BaIn2Se4 in Pmma, No. 51; ML-r2SCAN+rVV10; average phonon frequency ⟨ω⟩ 123 cm-1